## cubic Cu1 In1 Rh1 Ti1(331) slab (space group F-43m, #216)
ML-RPBE results
RPBE ΔE_ads(*N): -1.11 eV

## Ta5Cr5Cu4Ag6 (space group P4mm), (110) surface
ML-RPBE results
RPBE ΔE_ads(*H): -0.64 eV

## triclinic C35H4(01-1) slab (space group P-1, #2)
an ML model of the study of adsorption in HSE06+D4 (starting from r²SCAN's structures) results
adsorption energy ΔE_S calculated with HSE06+D4: -1.78 eV

## cubic Er6 S8 Sn1(100) slab (space group Fm-3m, #225)
an ML model of the study of adsorption in HSE06+D4 (starting from r²SCAN's structures) results
adsorption energy ΔE_O calculated with HSE06+D4: -0.69 eV